Machine-learning estimates, not calculations

I4/mmm ZrH2(112) on Cmcm Nb2B3(111) by ML-predicted r2SCAN+rVV10 => work of separation (WoS) 3 J/m2
I4/mmm TiAl3(001) on Pbcn FeAl3Si2(001) by ML-predicted r2SCAN+rVV10 => work of separation (WoS) 3.53 J/m2
I4/mcm Mo$_5$Si$_3$(101) covered by P6$_3$/mmc Zr(0001) by ML-predicted r2SCAN+rVV10 => work of separation (WoS) 4.29 J/m2
P63/mmc Re(10-11) on Pm-3m Ni3Si(100) by ML-predicted r2SCAN+rVV10 => work of separation (WoS) 5.95 J/m2
R-3 YI3(0001) on F-43m ZnS(111)A by ML-predicted r2SCAN+rVV10 => work of separation (WoS) 0.48 J/m2
Fd$\bar{3}$m Si(110) covered by I4mm Pb$_2$ZrTiO$_6$(110) [perovskite (100)] by ML-predicted r2SCAN+rVV10 => work of separation (WoS) 1.37 J/m2
I$\bar{4}$2m Zr$_3$GeO$_8$(001) covered by Pm$\bar{3}$m MgAu(100) by ML-predicted r2SCAN+rVV10 (remark: this method failed a lab check: work of separation) => work of separation (WoS) 2.23 J/m2
Fm$\bar{3}$m PaAs(100) covered by Pa$\bar{3}$ PdSb$_2$(100) by ML-predicted r2SCAN+rVV10 => work of separation (WoS) 1.42 J/m2
P2$_1$2$_1$2$_1$ BaSiO$_3$(001) covered by R$\bar{3}$m Bi$_2$Se$_3$(0001) by ML-predicted r2SCAN+rVV10 => work of separation (WoS) 0.28 J/m2
Fm$\bar{3}$m Li$_2$Te(110) covered by P6$_3$/mcm Zr$_5$Si$_3$(10$\bar{1}$0) by ML-predicted r2SCAN+rVV10 (remark: this method failed a lab check: work of separation) => work of separation (WoS) 1.41 J/m2
R$\bar{3}$m LaCuO$_2$(01$\bar{1}$2) covered by Pnnm FeSe$_2$(101) by ML-predicted r2SCAN+rVV10 => work of separation (WoS) 0.58 J/m2
Cmcm VB(010) on P63mc CdSe(10-10) by ML-predicted r2SCAN+rVV10 (remark: this method failed a lab check: work of separation) => work of separation (WoS) 1.74 J/m2
F$\bar{4}$3m AlAs(110) covered by P4/nmm LaOBr(001) by ML-predicted r2SCAN+rVV10 => work of separation (WoS) 0.18 J/m2
R-3m NaLuS2(0001) on Pmn21 Cu2HgSiSe4(010) by ML-predicted r2SCAN+rVV10 => work of separation (WoS) 0.39 J/m2
R$\bar{3}$m GaGeTe(0001) covered by P6/mmm NbAu$_2$(11$\bar{2}$0) by ML-predicted r2SCAN+rVV10 (remark: this method failed a lab check: work of separation) => work of separation (WoS) 0.97 J/m2
P6$_3$/mmc Hf$_3$Al$_3$C$_5$(0001) covered by Pm$\bar{3}$m ScPd$_3$(111) by ML-predicted r2SCAN+rVV10 => work of separation (WoS) 3.63 J/m2